Compound	Space group	Case	Theory	Remark	Result
a-Co–P–H (67 at.% Co, 9 at.% P and 24 at.% H, ρ = 1.800 g/cm³)	-	-	ML-r2SCAN+rVV10	a learned potential made the glass	Young's modulus 130 GPa
SrYCuSe$_3$ (011)	Cmcm	from the bulk band edges	ML-HSE06 hybrid DFT	-	ionization energy 5.98 eV
CuAu (101)/LaInO$_3$ (001) interface	-	-	ML-r2SCAN+rVV10	this method failed a lab check	work of separation 1.24 J/m²
ReO3 on H-terminated diamond(111)	-	-	ML-r2SCAN with HSE06 band edges	this method failed a lab check	electron barrier 4.83 eV
C$_8$H$_{12}$N$_6$O$_6$	P2$_1$/c	-	ML-r2SCAN+rVV10	-	energy of formation -0.39 eV/atom
BaIBr	P4/nmm	-	ML-r2SCAN+rVV10	-	predicted band gap 4.11 eV
AlSb/In0.375Ga0.625P on GaSb(001)	-	-	ML-HSE06 + spin-orbit coupling	this method failed a lab check	electron barrier from the first layer into the second -0.91 eV
Sr$_2$ScSbO$_6$ (100)	Fm$\bar{3}$m	-	ML-r2SCAN meta-GGA	-	surface energy 1.32 J/m2